ML-r2SCAN+rVV10 predicts that the Td-MoTe2/WSe2 monolayer contact has a unrelaxed work of separation of 0.27 J/m².